Estimates from a network trained on simulations for known or invented materials

ML-r²SCAN run on MoMg4 [I4/m], (101) face finished: work function φ = 3.51 eV